These calculated values have been blurred a little, so none is exact

At the approximate DFT-HSE06 level, the (Ge_Si–V_Si) defect complex in Si shows an E_bind (energy cost of separating the pair) for Ge_Si^{0} + V_Si^{-} → (Ge_Si-V_Si)^{-} of 0.13 eV.
At the approximate DFT-HSE06 level, Ca on Hf's site next to interstitial Li in monoclinic HfO2 [P21/c] shows an E_bind (energy cost of separating the pair) for EF at midgap of 0.83 eV.
According to approximate DFT-HSE06, the (Mg_Al–N_O) defect complex in corundum (Al2O3) has an E_bind (energy cost of separating the pair) for Mg_Al^{0} + N_O^{3+} → (Mg_Al-N_O)^{3+} of 2.31 eV.